Machine-learning estimates, not calculations

At the estimated r2SCAN+rVV10 level, a film of Zr(10-11) on CoPt(100) shows a W_sep of 4.99 J m-2.

At the estimated r2SCAN+rVV10 level, a film of Co2MnGe(111) on WSe2(0001) (remark: this method failed a lab check: work of separation) shows a W_sep of 1.15 J m-2.

At the estimated r2SCAN+rVV10 level, P4/nmm SnO(001) on P-4m2 Si3Ge(110) [diamond structure (100)] shows a W_sep of 0.97 J m-2.

At the estimated r2SCAN+rVV10 level, a film of Mo2GaC(0001) on Na(100) shows a W_sep of 1.6 J m-2.

At the estimated r2SCAN+rVV10 level, a film of ZrS3(001) on BeSiN2(010) shows a W_sep of 0.31 J m-2.

At the estimated r2SCAN+rVV10 level, Ru(0001) on a TiO2(110) (brookite structure) substrate (remark: this method failed a lab check: a work of adhesion's change between two substrates) shows a W_sep of 1.43 J m-2.

According to estimated r2SCAN+rVV10, P21/m Pt6Si5(001) on P21/c Co2Al9(101) has a W_sep of 3.38 J m-2.

At the estimated r2SCAN+rVV10 level, a film of TmAu(111) on V2GaC(0001) shows a W_sep of 3.14 J m-2.

According to estimated r2SCAN+rVV10, P4mm BaTiO3(110) on P3221 SiO2(10-11) has a W_sep of 2.43 J m-2.

At the estimated r2SCAN+rVV10 level, a film of TiRu(111) on TiC(100) shows a W_sep of 3.41 J m-2.

According to estimated r2SCAN+rVV10, Fm-3m Ag(110) on Pm-3m TiRu(110) has a W_sep of 2.66 J m-2.

According to estimated r2SCAN+rVV10, P63/mmc V2AlC(0001) on P42/mnm TiO2(100) (remark: this method failed a lab check: work of separation) has a W_sep of 2.74 J m-2.

According to estimated r2SCAN+rVV10, a film of TiRu(110) on NdS(100) has a W_sep of 2.15 J m-2.

At the estimated r2SCAN+rVV10 level, a film of ZrSiSe(001) on ZrSi2(001) shows a W_sep of 0.87 J m-2.

At the estimated r2SCAN+rVV10 level, a film of MoSi2(101) on ThNi2(0001) shows a W_sep of 4.6 J m-2.

At the estimated r2SCAN+rVV10 level, RuAl(110) on a Ni2Si(100) (Co2Si structure) substrate (remark: this method has passed no lab check, and failed one on pairs that react) shows a W_sep of 3.77 J m-2.